# Predictions of a model fitted to DFT

Calculations on S3V2Pt2Ge4 [Immm] with ML-r2SCAN yield a ρ × λ (worst axis) of 127 ×10⁻¹⁶ Ω m². With ML-r2SCAN, we obtain for the Mg-In-Sn compound Mg2In2Sn [C2/c] a ρ × λ (worst axis) of 14.2 ×10⁻¹⁶ Ω m². With ML-r2SCAN, we obtain for FePtGe2 [P4/mmm] a ρ × λ (worst axis) of 23.9 ×10⁻¹⁶ Ω m². Calculations on the Mn-Ir-Al compound Mn2Ir3Al3 [Immm] with ML-r2SCAN yield a ρ × λ (worst axis) of 45.5 ×10⁻¹⁶ Ω m².